* Sr2EuF7 (P21/c): ML-r²SCAN+rVV10 second-order elastic constant C13 57 GPa
* ordered Ge0.75Sn0.25 (P4/mmm, #123): ML-r²SCAN+rVV10 interband ε2 at 3 eV 19.8
* La2Ti3InCu5Sn3 (C222): ML-r2SCAN meta-GGA interband ε2 at 0.75 eV 29.7
* RuSc3Zn2 (Amm2, #38): ML-r2SCAN meta-GGA optical dielectric constant (imaginary part, 633 nm) 18.7
* Y3IrIn (Fmmm): ML-r2SCAN meta-GGA C_abs/V of a small sphere in water (400–700 nm) 18.8 μm²/μm³
* AsBiS4 (P6_422, #181): ML-r²SCAN+U shifted to the HSE06 gap reciprocal dispersive power 6.7
* Ca2TiIn8 (P4/mmm): ML-r2SCAN meta-GGA average interband ε₂ between 800 and 2500 nm 57.9
* CaCdTe2 (Cm, #8): ML-r²SCAN+rVV10 and r²SCAN maximum piezoelectric coupling k² for the thickness mode 2.53 %